## trigonal Rb3CsBe2F8 in P-3m1
ML-r2SCAN0 results
electronic permittivity: 1.94